| compound | space group | theory | remark | result |
|---|---|---|---|---|
| amorphous As$_5$Ge$_{29}$Sb$_{15}$Si$_{51}$ | - | ML-r2SCAN+rVV10 | a learned potential made the glass | Young's modulus 78 GPa |
| amorphous SiO2/HfO2 with an oxide layer of 75% Eu and 25% Dy | - | ML-r2SCAN | a learned potential made the glass; this method failed a lab check; the HfO2 is largely crystalline | ΔVt -0.41 V |
| NiPtSb$_4$SiSr$_2$ | R$\bar{3}$m, #166 | ML-r2SCAN+rVV10 | - | ΔH$_f$ -0.6 eV atom⁻¹ |
| Cd$_4$MgO$_5$ | I4/m, #87 | ML-r2SCAN | - | ΔH$_f$ -1.5 eV atom⁻¹ |